Surrogate-model predictions (not calculations)

[ML-r2SCAN+rVV10] melt-quenched amorphous Si₀.₆₅K₀.₂₉P₀.₀₆O₁.₅₉ (remark: a learned potential made the glass): Young modulus = 38.9 GPa
[ML-r2SCAN+U] orthorhombic BiCo₂GaO₅ (space group Aem2) (remark: without LO-TO splitting): highest optical phonon frequency at Γ = 684 cm⁻¹
[ML-r2SCAN+rVV10] 1L-PtS₂/Ir(111): unrelaxed W_sep = 1.78 J/m²
[ML-r²SCAN] monoclinic BiInO₃ (space group C2/c): K_0 = 89 GPa
[ML-HSE06 + SOC] GaSb/In₀.₉₃₇₅Al₀.₀₆₂₅As₀.₁₂₅P₀.₈₇₅ interface, (001) orientation, at the in-plane lattice constant of InP (remark: this method failed a lab check): band offset CBM(In₀.₉₃₇₅Al₀.₀₆₂₅As₀.₁₂₅P₀.₈₇₅) − CBM(GaSb) = -0.52 eV
[ML-r2SCAN+rVV10 with HSE06 band edges] Pt₂Si(101) [I4/mmm]/HfS₂(0001) [P3̄m1] Schottky contact (remark: this method failed a lab check): Schottky barrier to the conduction band = 0.30 eV
[ML-r²SCAN] hexagonal SrZrZn₄ (space group P6/mmm), (202̄1) slab: vacuum work function = 3.39 eV
[ML-HSE06 + SOC] GaAs/In₀.₃₁₂₅Al₀.₆₈₇₅As₀.₆₈₇₅P₀.₃₁₂₅ interface, (001) orientation, at the in-plane lattice constant of AlAs (remark: this method failed a lab check): band offset VBM(GaAs) − VBM(In₀.₃₁₂₅Al₀.₆₈₇₅As₀.₆₈₇₅P₀.₃₁₂₅) = 0.44 eV
[ML-r2SCAN with hybrid band edges] a-Mg₂Nb₂O₇/1L-WS₂ (remark: a learned potential made the glass; this method failed a lab check): band offset CBM(Mg₂Nb₂O₇) − CBM(WS₂) = 1.12 eV
[ML-r2SCAN+rVV10 with HSE06 band edges] P4/nmm Ba2OTe(001) on P-3m1 ZrS2(0001): band offset VBM(Ba₂OTe) − VBM(ZrS₂) = 1.25 eV
[ML-r²SCAN] rhombohedral Sc₂Ta₆Al₆Ag₆PbC₄ (space group R3̄m): K_0 = 135 GPa
[ML-r2SCAN+rVV10] tetragonal KInTiTe₄ (space group I4̄): m_e* = 1.67 m_e
[ML-r2SCAN+rVV10] melt-quenched amorphous aluminum lanthanum hafnium silicon oxynitride (La/(Al+La+Hf+Si) = 0.32, Hf/(Al+La+Hf+Si) = 0.19, Si/(Al+La+Hf+Si) = 0.12, N/(N+O) = 0.23) (remark: a learned potential made the glass): per-atom formation energy = -3.00 eV per atom
[ML-r²SCAN] hexagonal NaReSi (space group P6̄2m), neutral Na-site vacancy, μ_Na at the Na-rich limit: energy of formation = 0.94 eV
[an ML model of the study of adsorption in HSE06 (starting from r2SCAN's structures)] hexagonal CaBe₃O₄ (space group P6̄2c), (101̄1) slab: CO adsorption energy (HSE06) = -0.80 eV
[ML-r2SCAN with HSE06 band edges] triclinic KLiBe₂F₆ (space group P1), Li on the K site, growth conditions most conducive to defect formation (remark: further charges may be stable): defect formation energy at mid-gap = 0.42 eV
[ML-r2SCAN+rVV10 with HSE06 band edges] Ta(110)/BaF₂(111) (fluorite type): Schottky barrier to the conduction band = 2.36 eV
[ML-r2SCAN+rVV10] orthorhombic NiGaAlS₄ (space group Pnma): m_e* = 2.57 m_e
[ML-r2SCAN+rVV10 with HSE06 band edges] Nb(110)/KBr(001) (rock salt type): Schottky barrier to the conduction band = 1.35 eV
[ML-HSE] triclinic Ag₂W₂O₇ (space group P1̄), Au on the W site (remark: further charges may be stable): (0/−) charge transition level above the VBM = 0.68 eV
[ML-HSE06 + SOC] AlAs/AlN interface, (101̄0) orientation, at the in-plane lattice constant of GaN (remark: this method failed a lab check): band offset VBM(AlAs) − VBM(AlN) = 1.35 eV
[ML-r²SCAN] film of IrGe on BAs(001): interfacial energy = 0.85 J/m²
[ML-r2SCAN+rVV10 with HSE06 band edges] Pm-3n Nb3Au(111) on F-43m AlSb(110) (remark: this method failed a lab check): Schottky barrier to the conduction band = 0.92 eV
[ML-r2SCAN+rVV10] tetragonal Bi₂AsSe₄ (space group P4₂/m), (121) slab: specific surface energy = 0.29 J/m²
[ML-r²SCAN] Sr24V15SbO64 (space group R3m), (01-18) surface: specific surface energy = 0.77 J/m²
[ML-r²SCAN] interface between crystalline Zr₃HfN₄ and a-ZrO₂, interfacial oxygen 2 nm⁻² (remark: a learned potential made the glass): rigid work of separation = 4.36 J/m²
[ML-r²SCAN] monoclinic SrLa₂Nb₂TeO₁₂ (space group C2/c): enthalpy of formation = -2.94 eV per atom
[ML-r2SCAN+rVV10 with HSE06 band edges] 1L-GeSe/Rh(100) (remark: this method failed a lab check): Schottky barrier to the conduction band = 0.64 eV
[ML-r²SCAN] a-SiO₂/a-HfO₂ (oxide layer: 75% In + 25% Sn) (remark: a learned potential made the glass; this method failed a lab check; the HfO2 is largely crystalline): change in threshold voltage = -0.126 V
[ML-r2SCAN+rVV10] trigonal CsHf₁₀Te₄ (space group P3), (101̄1) slab: vacuum work function = 3.35 eV
[ML-r²SCAN] tetragonal Y₂ScMgO (space group P4/mmm): estimated energy gap = 0.00 eV
[ML-r2SCAN+rVV10 with HSE06 band edges] LaZn(100) [Pm3̄m]/Y₆WO₁₂(112̄0) [R3̄] Schottky contact (remark: this method failed a lab check): Schottky barrier to the conduction band = 0.32 eV